# Machine-learning estimates for known or invented materials

W(110) on BaO-ended BaZrO3(001) (cubic perovskite structure) was studied in ML-r2SCAN+rVV10 with HSE06 band edges, where its n-type Schottky barrier height equals 0.88 eV. the interface between Ag(001) and CaSnO₃(001) (orthorhombic perovskite type) was studied in ML-r2SCAN+rVV10 with HSE06 band edges, where its n-type Schottky barrier height equals 0.89 eV. the interface between W(110) and Ga₂O₃(010) (β-gallia structure) was studied in ML-r2SCAN+rVV10 with HSE06 band edges, where its n-type Schottky barrier height equals 0.57 eV. the interface between Au(111) and GeO₂(101) (rutile structure) was studied in ML-r2SCAN+rVV10 with HSE06 band edges, where its n-type Schottky barrier height equals 0.58 eV. Within ML-r2SCAN+rVV10 with HSE06 band edges, the interface between CuPd(110) and ScPO₄(100) (zircon type) is found to have an n-type Schottky barrier height of 2.39 eV. the interface between Cr(110) and Ta₃N₅(110) (pseudobrookite type) was studied in ML-r2SCAN+rVV10 with HSE06 band edges, where its n-type Schottky barrier height equals 0.20 eV. Ta(110) on Al2SiO5(101) (andalusite structure) was studied in ML-r2SCAN+rVV10 with HSE06 band edges, where its n-type Schottky barrier height equals 2.50 eV. the interface between TiAl(101) and SnO₂(101) (rutile type) was studied in ML-r2SCAN+rVV10 with HSE06 band edges, where its n-type Schottky barrier height equals -0.37 eV. the interface between Sn(100) and KBr(001) (rock salt type) was studied in ML-r2SCAN+rVV10 with HSE06 band edges, where its n-type Schottky barrier height equals 2.71 eV. the interface between Fe(110) and SrO(001) (rock salt type) was studied in ML-r2SCAN+rVV10 with HSE06 band edges, where its n-type Schottky barrier height equals 1.78 eV. Ir(001) on Ga2O3(100) (β-gallia structure) was studied in ML-r2SCAN+rVV10 with HSE06 band edges, where its n-type Schottky barrier height equals 0.85 eV. Within ML-r2SCAN+rVV10 with HSE06 band edges, Cd(0001) on Al2O3(0001) (corundum structure) is found to have an n-type Schottky barrier height of 4.86 eV. Within ML-r2SCAN+rVV10 with HSE06 band edges, the interface between Ag(001) and KMgF₃(110) (cubic perovskite type) is found to have an n-type Schottky barrier height of 3.33 eV. Within ML-r2SCAN+rVV10 with HSE06 band edges, the interface between CuZn(110) and CaCO₃(10−14) (calcite type) is found to have an n-type Schottky barrier height of 3.71 eV. the interface between Au(001) and AlF₃(11−20) (rhombohedral trifluoride type) was studied in ML-r2SCAN+rVV10 with HSE06 band edges, where its n-type Schottky barrier height equals 1.99 eV. the interface between Os(0001) and LiYF₄(112) (scheelite type) was studied in ML-r2SCAN+rVV10 with HSE06 band edges, where its n-type Schottky barrier height equals 4.47 eV. the interface between Ag(111) and La₂SiO₅(100) (X1 oxyorthosilicate type) was studied in ML-r2SCAN+rVV10 with HSE06 band edges, where its n-type Schottky barrier height equals 3.06 eV. the interface between Mg(0001) and ZnO(11−20) (wurtzite type) was studied in ML-r2SCAN+rVV10 with HSE06 band edges, where its n-type Schottky barrier height equals -0.30 eV. the interface between Re(0001) and YPO₄(100) (zircon type) was studied in ML-r2SCAN+rVV10 with HSE06 band edges, where its n-type Schottky barrier height equals 3.59 eV. Within ML-r2SCAN+rVV10 with HSE06 band edges, the interface between Rh(001) and InTaO₄(010) (wolframite type) is found to have an n-type Schottky barrier height of 2.00 eV. Within ML-r2SCAN+rVV10 with HSE06 band edges, the interface between Ag(001) and ZnGa₂O₄(001) (spinel type) is found to have an n-type Schottky barrier height of 1.02 eV. the interface between Na(110) and PbWO₄(001) (scheelite type) was studied in ML-r2SCAN+rVV10 with HSE06 band edges, where its n-type Schottky barrier height equals 0.49 eV. Within ML-r2SCAN+rVV10 with HSE06 band edges, the interface between Ir(111) and Y₂Si₂O₇(111) (thortveitite type) is found to have an n-type Schottky barrier height of 3.03 eV. the interface between TiN(001) and ScPO₄(100) (zircon type) was studied in ML-r2SCAN+rVV10 with HSE06 band edges, where its n-type Schottky barrier height equals 1.16 eV. Within ML-r2SCAN+rVV10 with HSE06 band edges, the interface between W(110) and SiC(10−10) (4H structure) is found to have an n-type Schottky barrier height of 1.54 eV. the interface between Ni(001) and Li₃PO₄(110) (lithiophosphate type) was studied in ML-r2SCAN+rVV10 with HSE06 band edges, where its n-type Schottky barrier height equals 4.45 eV. the interface between Sb(0001) and ZrSiO₄(101) (zircon type) was studied in ML-r2SCAN+rVV10 with HSE06 band edges, where its n-type Schottky barrier height equals 3.82 eV. Within ML-r2SCAN+rVV10 with HSE06 band edges, Ta(110) on PbWO4(001) (scheelite structure) is found to have an n-type Schottky barrier height of 1.30 eV. Within ML-r2SCAN+rVV10 with HSE06 band edges, the interface between Pd(001) and SiC(110) (zinc blende structure) is found to have an n-type Schottky barrier height of 0.94 eV. Within ML-r2SCAN+rVV10 with HSE06 band edges, the interface between Cu₃Au(111) and HfO₂(100) (polar orthorhombic hafnia structure) is found to have an n-type Schottky barrier height of 1.94 eV. Within ML-r2SCAN+rVV10 with HSE06 band edges, the interface between Pb(111) and TeO₂(101) (paratellurite type) is found to have an n-type Schottky barrier height of 1.38 eV. Within ML-r2SCAN+rVV10 with HSE06 band edges, the interface between Bi(0001) and LiGaO₂(010) (β-NaFeO2 type) is found to have an n-type Schottky barrier height of 1.72 eV.